# Learned estimates of DFT results (not first-principles results)

crystal, space group, case, method, remark, result
amorphous Si72Ta21Y7 oxynitride with 35% N, -, -, ML-DFT (r2SCAN), a learned potential made the glass, formation energy -2.22 eV/atom
SiC(110) (F-43m)/PbFCl-type LaSF(001), -, -, ML-r2SCAN+rVV10 with HSE06 band edges, -, valence offset (film less substrate) 0.86 eV
monoclinic TaSb₂(20-1) on cubic BaTe(100), -, -, ML-r2SCAN+rVV10 with HSE06 band edges, this method failed a lab check, electron barrier 1.33 eV
amorphous In11Si24Se65, -, -, ML-r2SCAN with HSE06's shift, a learned potential made the glass; this method failed a lab check, estimated Tauc gap 2.09 eV
alumotantite (aluminum tantalate), -, Agᵢ, "an ML model of the study of a defect (r2SCAN, against HSE06's band edges, with one trapped carrier's self-interaction removed)", further charges may be stable, "defect's formation energy in mid-gap, under the growth that favours it 5.37 eV"
C2/m As2Te3(001) on Fm-3m LaN(100), -, -, ML-r2SCAN+rVV10 with HSE06 band edges, -, valence offset (film less substrate) 0.30 eV
Cu₂RuO₆, P2₁/m, -, ML-DFT (r2SCAN), -, plasma frequency 1.34 eV
In2HgSiS4, Pmn21, "(100) surface, from the bulk band edges", ML-DFT (r2SCAN), -, ionization potential 5.35 eV
TlLa₂Co₃Se₅, Cmcm, -, ML-DFT (r2SCAN), -, static dielectric constant 27.4
Zr2NiPdPt2, Pnma, -, ML-DFT (r2SCAN), -, formation energy -0.91 eV/atom
bilayer of La₂AsCl₂, -, -, ML-r2SCAN+rVV10, this method failed a lab check, work of separation 0.218 J/m²
Ta₂NbPt₈, C2/m, -, ML-DFT (r2SCAN), -, bulk modulus 273 GPa
MgZn₃Ti₄O₁₂, R3, "(11-26) surface plane, from the bulk band edges", ML-DFT (r2SCAN), -, ionization potential 7.29 eV
"cubic GaP(110)/antifluorite K₂Te(111), lattice match 2", -, -, ML-r2SCAN+rVV10 with HSE06 band edges, -, valence offset (film less substrate) -0.93 eV
hexagonal Be(0001) on trigonal CaI₂(0001), -, -, ML-r2SCAN+rVV10 with HSE06 band edges, this method failed a lab check, electron barrier 2.62 eV
a-Ga₀.₈₉Pb₀.₁₁O₁.₄₄₅, -, -, ML-r2SCAN+rVV10, a learned potential made the glass, Young's modulus 92 GPa